Properties predicted by machine learning for possibly hypothetical materials (not calculations)

When amorphous Si91C9 oxynitride with 71% N is calculated with ML-r2SCAN (remark: a learned potential made the glass), the εs is 7.36.

We ran ML-r2SCAN on glassy zirconium silicon scandium oxide (Si/(Zr+Si+Sc) = 0.15, Sc/(Zr+Si+Sc) = 0.14) (remark: a learned potential made the glass) and found that its εs is 19.6.